However they are worded, all statements below give machine-learned estimates of the named method's results, not calculations or measurements. Some random noise has been added.

Modelling Be on Si's site next to Sb on Si's site in diamond cubic Si (Fd-3m) with ML-predicted DFT-HSE06, one finds that the binding energy Eb for neutral defects (> 0 is attractive) is 2.0 eV.
The short answer is that the ML-predicted DFT-HSE06 binding energy of the complex (positive if bound) for neutral pair from neutral constituents for a Ru–Ta defect pair (Ru_Si–Ta_Si) in zinc blende SiGe (F-43m, no. 216, ordered alloy phase) is 1.3 eV.
ML-predicted DFT-HSE06 | a defect pair of the niobium interstitial and antimony on the silicon site in zinc-blende Si₀.₅Ge₀.₅ (alloy in an ordered configuration) | binding energy Eb (neutral pair from neutral constituents, positive if bound) | 0.06 eV
Entry for the Pt-O pair (Pt_Ge–Oᵢ) in zinc-blende GeSi (F-43m, an ordered alloy): ML-predicted DFT-HSE06 binding energy (positive if they attract) (between neutral defects) = about 0.8 eV.
For the Au interstitial attached to a monovacancy with two Ga substituted in its first shell in Si (remark: all defects neutral), the interstitial-to-cluster binding energy expected from ML-predicted DFT-HSE06 is about 5.4 eV.
Checked the ML-predicted DFT-HSE06 binding energy of the complex (positive means attraction) for neutral pair from neutral constituents for the (H_i + Ta_i) complex in Ge and got about 1.88 eV.
Modelling the complex formed when interstitial Co joins the vacancy-dopant cluster Zn2V in diamond-cubic Ge (Fd-3m) (remark: all defects neutral) with ML-predicted DFT-HSE06, one finds that the incremental interstitial binding energy is about 1.9 eV.
If you need the binding energy of the complex (neutral defects, positive = bound) for the oxygen–oxygen complex (O_i–O_i) in zinc-blende Si0.5Ge0.5 (ordered alloy structure), ML-predicted DFT-HSE06 gives 0.4 eV.
Turning to a defect pair of a substitutional fluorine impurity and a substitutional fluorine impurity in diamond-cubic Ge, the ML-predicted DFT-HSE06 binding energy (positive means attraction) for neutral pair from neutral constituents amounts to 1.9 eV.
According to ML-predicted DFT-HSE06, the incremental interstitial binding energy for a single Zn interstitial held at a vacant site bordered by three Zn in substitutional positions in Si-I (remark: all defects neutral) equals about 2.8 eV.
Here the binding energy (positive if they attract) (between neutral defects) for a substitutional indium atom adjacent to a substitutional molybdenum atom in Si is given by ML-predicted DFT-HSE06 as -0.10 eV.
The entry for the (O_i–Hf_Si) defect complex in Si-I records the ML-predicted DFT-HSE06 binding energy (positive if they attract) (between neutral defects) as 1.3 eV.
